Calculated results with some random noise added

{"formula": "BN", "sg": "F-43m", "case": "Mg occupying one B site next to the N monovacancy", "xc": "approximate HSE06", "transition level below conduction band (+2/+1) [eV]": 5.6}
{"formula": "α-Al2O3", "case": "Cl on O's site next to La on Al's site", "xc": "approximate HSE06", "stabilization energy of the pair in Cl_O(+1) + La_Al(0) → Cl_O–La_Al(+1) [eV]": 0.71}
{"formula": "cubic diamond (C)", "case": "C vacancy next to a single As atom replacing C", "xc": "approximate HSE06", "binding energy for E_F pinned at mid-gap [eV]": 8.45}
{"formula": "zinc-blende CdTe", "case": "Li_i with charge +1", "xc": "approximate r2SCAN", "migration barrier (in all three dimensions) [eV]": 0.29}
{"formula": "alpha-GaN", "case": "substitutional F on the N sublattice beside Cd on the Ga site", "xc": "approximate HSE06", "pair binding energy (Cd_Ga(-1) + F_N(0) → Cd_Ga–F_N(-1)) [eV]": 0.65}
{"formula": "silicon", "case": "nearest-neighbour configuration of Na at an interstitial site and substitutional Au on the Si site", "xc": "approximate HSE06", "binding energy of the pair in charge state -2 [eV]": 0.96}
{"formula": "bixbyite In2O3", "case": "nearest-neighbor pair of a W atom occupying an In site and N in place of one O atom", "xc": "approximate HSE06", "remark": "the host may rearrange around N_O–W_In(+5); N_O–W_In(+5) may not be converged", "ε(+5/+4) above the valence band maximum [eV]": -0.14}
{"formula": "ZnO", "sg": "P63mc", "case": "vanadium migration by the interstitial mechanism, wurtzite, charge +2, unpaired electrons: 3", "xc": "approximate HSE06", "remark": "In r2SCAN a form with the displaced host atom further from the guest, or the host further rearranged, lies up to 0.2 eV below the lowest compact form; At the lowest form or the saddle a carrier is only weakly bound, and spreads over much of the supercell", "migration barrier (within the (0 0 1) plane) [eV]": 1.27}
{"formula": "TiO2", "sg": "I41/amd", "case": "-5 state of the Al_Ti-V_Ti pair, anatase", "xc": "approximate r2SCAN", "remark": "The guest and the vacancy have formal charges of one sign, so they may repel, and be kept together only by the definition", "migration barrier (within the (1 0 -1) plane) [eV]": 2.33}
{"formula": "wurtzite AlN", "sg": "P63mc", "case": "Ti on the Al site beside a Hf_Al substitution", "xc": "approximate HSE06", "fixed-charge binding energy (q = +2) [eV]": -0.68}
{"formula": "zinc-blende GaAs", "case": "nearest-neighbour pair of one O atom in place of a host As atom and B occupying one Ga site", "xc": "approximate HSE06", "remark": "B_Ga–O_As(-3) has rearranged away from the named sites; the host may rearrange around O_As(-1)", "binding energy associated with B_Ga(0) + O_As(-1) + 2 e⁻ → B_Ga–O_As(-3) [eV]": 1.23}
{"formula": "crystalline InGaZnO4, with Ga and Zn ordered in rows", "case": "Al on the Ga site next to a vacancy on the In site", "xc": "approximate HSE06", "remark": "the host may rearrange around Al_Ga–v_In(0); Al_Ga–v_In(-2) can rearrange into a lower defect; Al_Ga–v_In can rearrange into a lower defect", "ε(0/-2) above the valence band maximum [eV]": 1.1}
{"formula": "diamond-cubic Ge", "case": "first-neighbour pair formed by the Ga-on-Ge substitution and a vacancy on the Ge sublattice", "xc": "approximate HSE06", "ε(-2/-3) measured down from the conduction band edge [eV]": 0.28}
{"formula": "HfSiO4", "sg": "I41/amd", "case": "interstitial As diffusion, zircon-type, charge -1", "xc": "approximate HSE06", "long-range migration barrier (along [0 0 1]) [eV]": 0.43}
{"formula": "alpha-quartz SiO2", "sg": "P3221", "case": "P occupying one Si site and one Ge atom in place of a host Si atom side by side", "xc": "approximate HSE06", "binding energy with pair and constituents neutral [eV]": 1.17}
{"formula": "zinc-blende AlAs", "sg": "F-43m", "case": "vacancy left by a missing Al atom as a nearest neighbour of Si substituting for Al", "xc": "approximate HSE06", "remark": "Si_Al–v_Al can rearrange into a lower defect", "transition level above valence band (+1/0) [eV]": 0.89}